According to ML-HSE06, Pb2NpO5 (Ibca) has a linear birefringence of 0.11.

According to ML-HSE06, KRbNp2Cu2Se6 (Fmm2) has a linear birefringence of 0.55.

According to ML-r2SCAN, Ba3NbAs2WO12F3 (I-4) has a linear birefringence of 0.04.

At the ML-r2SCAN level, Bi23RuO37 (P3221) shows a linear birefringence of 0.03.

According to ML-r2SCAN, Ca4B6O12S (I-43m) has a linear birefringence of 0.00.

At the ML-r²SCAN and r²SCAN+rVV10 level, cadmium zinc sulfide (Cd2ZnS3) (Imm2, No. 44) shows a linear birefringence of 0.01.

At the ML-r2SCAN level, ordered Cd0.5Mg0.5S (Pna21, No. 33) shows a linear birefringence of 0.02.

According to ML-r2SCAN, Sr4SbAsO (I4mm, No. 107) has a linear birefringence of 0.08.

According to ML-HSE06, Rb2LiYbSb2Cl4F8 (P-1, No. 2) has a linear birefringence of 0.10.

At the ML-r²SCAN+U and HSE06 level, Co3La4O6I6 (R3, No. 146) shows a linear birefringence of 0.06.

According to ML-r²SCAN+U and HSE06, cesium vanadium fluoride (CsVF3) (P63mc, No. 186) has a linear birefringence of 0.03.

At the ML-HSEsol, of the electrons alone, at long wavelengths level, gallium tin sulfide (Ga4SnS4) (Pa-3, No. 205) shows a linear birefringence of 0.00.